Values estimated by a neural network for real and hypothetical materials

With ML-r2SCAN, we obtain for Hf2Fe8IrN4(11-20) surface (R-3m) a work function Φ of 4.00 eV.
With ML-r2SCAN, we obtain for the (110) surface of HfZr3NbSi2C3 (I4/mmm) a work function Φ of 3.81 eV.
Calculations on Co11Ga(001) surface (P4/mmm) with ML-r2SCAN yield a work function Φ of 4.42 eV.
With ML-r2SCAN, we obtain for MgHfIrZn(110) surface (F-43m) a work function Φ of 4.08 eV.